Mg5Ir2In4 (Pbam), (010) surface
functional: ML-RPBE
energy of adsorption of CH3 (GGA-RPBE): 0.7 eV